Learned estimates of DFT results for materials that may not exist (not calculations):

When the (112̄0) surface of Sn₈TlAl₇P₈Te₈ (R3m) is calculated with ML-r²SCAN, the surface formation energy is 0.6 J m⁻².

When the (21-30) surface of Sr2Mn3Co3O8 (P-62c) is calculated with ML-r2SCAN+rVV10, the surface formation energy is 1.3 J m⁻².

When the (001) surface of CaLaAgO₃ (Cmcm) is calculated with ML-r2SCAN+rVV10, the surface formation energy is 0.9 J m⁻².

When the (801̄) surface of Pb₂In₃PaSe₆ (C2/m) is calculated with ML-r2SCAN+rVV10, the surface formation energy is 0.4 J m⁻².

When the (001) surface of Y₂Ru₂Ga (Immm) is calculated with ML-r²SCAN, the surface formation energy is 1.3 J m⁻².

We ran ML-r²SCAN on the (101) surface of Y₄ZnAl₃ (P4/mmm) and found that its surface formation energy is 1.3 J m⁻².

We ran ML-r²SCAN on the (201̄) surface of Y₂Al₆Ge (C2/m) and found that its surface formation energy is 1.1 J m⁻².

We ran ML-r²SCAN on the (100) surface of VTi₃N₄ (I4/mmm) and found that its surface formation energy is 1.5 J m⁻².

We ran ML-r²SCAN on the (101̄1) surface of ScTi₅WAu (P6₃/mmc) and found that its surface formation energy is 2.0 J m⁻².

When the (101̄0) surface of Ba₂₄Zr₅TiO₃₆ (P3̄) is calculated with ML-r²SCAN, the surface formation energy is 0.7 J m⁻².

We ran ML-r2SCAN+rVV10 on the (100) surface of AlGaSb2 (P-4m2) and found that its surface formation energy is 0.7 J m⁻².

We ran ML-r²SCAN on the (301) surface of Pd8Zn (I4/mmm) and found that its surface formation energy is 1.5 J m⁻².

When the (113) surface of Co5SrGa (P4/mmm) is calculated with ML-r²SCAN, the surface formation energy is 0.9 J m⁻².

When the (100) surface of K₅Lu₂Ag₄S₂₃ (P4mm) is calculated with ML-r²SCAN, the surface formation energy is 0.2 J m⁻².

When the (101) surface of Nb3Ca2Ge3 (Fmm2) is calculated with ML-r²SCAN, the surface formation energy is 1.3 J m⁻².

We ran ML-r2SCAN+rVV10 on the (100) surface of Tl₃GaS₄O₃F₂₂ (C2/c) and found that its surface formation energy is 0.2 J m⁻².